The (10-14) surface of Zr8O3N6 (R-3m) was studied in ML-r²SCAN, where its work function equals 2.6 eV.

Within ML-r2SCAN+rVV10 with HSE06 band edges, a hexagonal YSi2 (11-20)/orthorhombic SrHfO3 (001) Schottky contact (remark: this method failed a lab check) is found to have an electron barrier of 1.7 eV.